{"formula": "ZnPtO3", "sg": "Cm", "xc": "ML-r²SCAN+U", "bulk modulus [GPa]": 148}
{"formula": "Ca3AsN", "sg": "Pnma, no. 62", "xc": "ML-r²SCAN", "high-frequency relative permittivity": 7.31}
{"formula": "amorphous Ge26Sb6Si6Te58S4", "xc": "ML-r²SCAN+D3", "remark": "a learned potential made the glass", "energy of formation [eV per atom]": 0.02}
{"formula": "BaLi4Si3Ag6P8", "sg": "C2221", "case": "at 300 K", "xc": "ML-r²SCAN", "isotopically pure κph [W/m·K]": 0.83}
{"formula": "Mg2Zr4NiSn4", "sg": "P4/mbm", "xc": "ML-r²SCAN", "plasma frequency ωp [eV]": 2.00}
{"formula": "InGaSeS", "sg": "R3m, no. 160", "xc": "ML-HSE", "predicted band gap Eg [eV]": 1.68}
{"formula": "C7H11LaN10O6", "sg": "I212121", "xc": "ML-r²SCAN", "high-frequency relative permittivity": 2.76}
{"formula": "Ni3Ga deposited on a-Al2O3", "xc": "ML-r²SCAN", "remark": "a learned potential made the glass", "ideal work of separation with unrelaxed surfaces [J/m²]": 1.14}